Machine-learning estimates, not calculations

Crystal, Theory, Remark, Ideal work of separation [J/m²]
hexagonal FeSn(0001) with a fluorite-type PtIn2(111) overlayer, ML-estimated r²SCAN+rVV10, -, 1.89
tetragonal TlSe(211) with a tetragonal Ni2B(101) overlayer, ML-estimated r²SCAN+rVV10, this method failed a lab check: work of separation, 2.07
orthorhombic Ca3VN3(100) with a cubic Mo3Ge(100) overlayer, ML-estimated r²SCAN+rVV10, this method failed a lab check: work of separation, 1.85
orthorhombic Ti3B4(001) with a cubic LaRu2(110) overlayer, ML-estimated r²SCAN+rVV10, -, 3.97
P42/mnm MgF2(110) on Pnnm RuSb2(010), ML-estimated r²SCAN+rVV10, -, 0.39
C2/m TaSb2(10-1) on I4/mcm SrS2(100), ML-estimated r²SCAN+rVV10, this method failed a lab check: work of separation, 0.6
cubic V3Sb(110) with a hexagonal Nb3S4(10-10) overlayer, ML-estimated r²SCAN+rVV10, -, 3.42
hexagonal SrIn2P2(0001) with a cubic YH2(111) overlayer, ML-estimated r²SCAN+rVV10, this method failed a lab check: work of separation, 1.57
tetragonal Ba2CaWO6(110) with a cubic TiCoSb(100) overlayer, ML-estimated r²SCAN+rVV10, -, 1.67
rhombohedral Ni3Se2(10-11) with an orthorhombic Y3Ge5(001) overlayer, ML-estimated r²SCAN+rVV10, -, 1.62
rhombohedral CaSnF6(01-12) with a fluorite-type NiSi2(110) overlayer, ML-estimated r²SCAN+rVV10, this method failed a lab check: work of separation, 0.4
cubic CsBr(100) with an orthorhombic V3B4(110) overlayer, ML-estimated r²SCAN+rVV10, this method failed a lab check: work of separation, 0.49
cubic CoSi2(111) with a tetragonal MoSi2(001) overlayer, ML-estimated r²SCAN+rVV10, -, 3.08
Im-3m V(110) on Cmcm ZrSi2(021), ML-estimated r²SCAN+rVV10, -, 4.23
rhombohedral Sr2NBr(10-14) with a Td-WTe2(001) overlayer, ML-estimated r²SCAN+rVV10, this method failed a lab check: work of separation, 0.49
hcp Os(10-10) with a cubic BaNbO3(100) overlayer, ML-estimated r²SCAN+rVV10, -, 2.9